Estimates for ideal, clean interfaces

LaS(100)/InAs(100) interface; ML-r²SCAN+rVV10 (remark: this method failed a lab check: work of separation); work of interfacial separation: 1.51 J/m2